Note: every value here is a machine-learned estimate of the named method's result; none was calculated or measured. Some random noise has been added.

The predicted relaxed interfacial work of separation for the interface between Pt(111) and Ga-ended 211 MAX-type Ti2GaC(0001) containing Mn at 14.1 atoms per nm² (remark: not checked against measurements), using ML-r2SCAN, is 4.1 J/m2.
We consider one P atom in place of a host Ge atom at an interface site in the Ti5Si3/Ge(001) stack (remark: an idealized interface), for which the ML-r2SCAN segregation energy (negative when the best interface site is more stable than a site inside the semiconductor) is -1.6 eV.
ML-HSE06 | Ca substituting for Ge adjacent to a substitutional Ni atom in Ge | association energy (energy released on pairing, with all species neutral) | about 1.5 eV
For the 1NN complex of Ti on the Mo sublattice with As occupying one Mo site in bulk 2H-MoS2, the ML-HSE06 pair binding strength (energy by which the neutral pair lies below its separate neutral constituents) is 0.2 eV.
The ML-r2SCAN value of the interface segregation energy for the C interstitial at the junction of Ir and Ge(001) (remark: an idealized interface) is -2.36 eV.
We consider HfO2 (P21/c) containing a single Ti interstitial and Bi on the Hf sublattice as nearest neighbours, for which the ML-HSE06 pair binding energy (energy of the isolated neutral defects minus that of the neutral pair) is 2.2 eV.
Method: ML-r2SCAN; property: interfacial dopant segregation energy; structure: the C interstitial at the interface between PdGa and Si(111) (remark: an idealized interface); value: about -2.4 eV.
Applied to the 1NN complex of Ta on the Ge sublattice with interstitial Ru in SiGe (F-43m), ML-HSE06 gives the neutral binding energy (referenced to the two isolated neutral defects, positive if pairing is favoured) as 1.54 eV.
The short answer is that the ML-HSE06 binding energy (energy released when two neutral defects form a neutral pair) for a pair of adjacent defects in monoclinic HfO2 comprising the C_Hf substitutional defect and one Zr atom in an interstitial position is 4.7 eV.
The value we adopt for the ML-HSE06 defect-defect binding energy of the nearest-neighbour pair of interstitial Zr and substitutional Cr on the Si site in Si (Fd-3m) (remark: all defects neutral) is about 2.2 eV.
For a defect pair in ZrSiO4 (I41/amd) with substitutional Ni on the Si site next to the Li_Zr substitutional defect, the binding energy (neutral pair relative to its separate neutral parts, positive if bound) at the ML-HSE06 level of theory is 1.3 eV.
Next is an extra Ru atom between lattice sites at the buried interface of Ir (fcc)-covered Ge(001) (remark: an idealized interface), where ML-r2SCAN puts the segregation energy per atom (most stable interface position minus a position inside the semiconductor) at about -2.86 eV.
